Estimated by a model fitted to DFT

La(001)/Ta-terminated TaN(0001) (tungsten carbide type) by ML-r2SCAN+rVV10 (remark: this method has passed no lab check, and failed one on pairs that react) -> interfacial work of separation 2.98 J/m²